Estimates, from a fitted model

For each compound: ML-estimated elastic constant C11 [GPa]; ML-estimated Debye θ [kelvin]; ML-estimated room-temperature thermal conductivity [W/(m K)]; ML-estimated volume per atom [Å³]
La2F17 = 26.3, 194, 1.34, 16.6
Cd0.3SePb0.7 = 87, 172, 0.62, 27
Ta0.4Fe0.6 = 328, 389, 7.7, 13.5
F = 6.3, 157, 2.33, 15.2
CaHF = 114, 524, 4.96, 13.2
Ti0.94Co0.06B1.97 = 637, 1161, 79, 8.5
MnSiCu2 = 153, 339, 26.9, 12.3
Sr0.02Ba0.98 = 14.5, 110, 14.7, 63
Rb3AsSe3 = 25.1, 141, 0.67, 36
LiCeSi2Ir2 = 213, 270, 3.75, 17.0
P6/mmm Mo0.6889Yb0.1831Zr0.036Si2 = 320, 592, 8.8, 14.5
AlNbRe (Im-3m, no. 229) = 351, 401, 17.0, 15.6
Ni2TeO2 = 194, 308, 17.1, 13.2
HoNi2B2Ge = 263, 396, 18.9, 12.2
Sm0.2Nd1.8O3 (P-3m1, no. 164) = 221, 368, 2.21, 15.9
Ir0.51O0.49 = 444, 312, 50, 11.3
Cu1.7444Cs0.0356Se = 95, 217, 1.10, 17.4
Dy1.98Gd0.02Ti2O7 = 348, 526, 1.99, 11.8
Mn3K8TeBr6Cl18 = 22.4, 165, 0.59, 29
Mn0.93Zn0.07O = 219, 499, 5.0, 11.1
AgCsI2 = 22.7, 98.9, 0.262, 41
SbTe = 74, 172, 1.05, 32
Sr0.05Mn0.95F4 (I4_1/a, no. 88) = 44.3, 285, 2.04, 13.1
Be0.96Fe0.04O = 369, 1072, 32.0, 7.7
Mn23Ga54Al23 = 165, 386, 14.2, 16.1
Hf0.6Zr0.4N0.94 = 541, 470, 60, 11.8
NPd = 259, 348, 51, 11.5
MnSr3Sb2Cl3F15 = 63, 266, 0.97, 16.4
VGe2 = 260, 492, 10.2, 14.9